# A fitted model's guesses for real and hypothetical materials (not first-principles results)

Na$_{2}$PbS$_{2}$ (P$\bar{3}$), (10$\bar{1}$0) face | ML-r2SCAN | E$_{vac}$ − E$_{VBM}$ 4.16 eV